A fitted model's guesses for real and hypothetical materials:

ML-r2SCAN predicts that monoclinic InSbF6 (C2/m, no. 12) has a shear modulus G of 10 GPa.